* film of ScIr2 on Si(001): ML-r²SCAN with HSE06 band edges (remark: this method failed a lab check) φBn 0.48 eV
* film of ReB2 on 6H-SiC(0001): ML-r²SCAN with HSE06 band edges (remark: this method failed a lab check) φBn 0.32 eV
* film of Zr2Si on O-terminated diamond(001): ML-r²SCAN with HSE06 band edges (remark: this method failed a lab check) φBn 3.13 eV
* film of Sr5Si3 on AlGaN2(000-1): ML-r²SCAN with HSE06 band edges (remark: this method failed a lab check) φBn 2.50 eV
* film of YS on H-terminated diamond(111): ML-r²SCAN with HSE06 band edges (remark: this method failed a lab check) φBn 4.14 eV
* CaSi on β-Ga2O3(001): ML-r²SCAN with HSE06 band edges (remark: this method failed a lab check) φBn -0.16 eV
* film of TiCu on AlGaN2(10-10): ML-r²SCAN with HSE06 band edges (remark: this method failed a lab check) φBn 1.31 eV
* film of Ti3Rh5 on AlGaN2(0001): ML-r²SCAN with HSE06 band edges (remark: this method failed a lab check) φBn 1.71 eV
* film of ScRh on H-terminated diamond(111): ML-r²SCAN with HSE06 band edges (remark: this method failed a lab check) φBn 4.20 eV
* film of TaNi2 on β-Ga2O3(010): ML-r²SCAN with HSE06 band edges (remark: this method failed a lab check) φBn 0.39 eV
* film of TaNi3 on AlGaAs2(001): ML-r²SCAN with HSE06 band edges (remark: this method failed a lab check) φBn 0.96 eV
* ScRh3 on Ge(001): ML-r²SCAN with HSE06 band edges (remark: this method failed a lab check) φBn 0.51 eV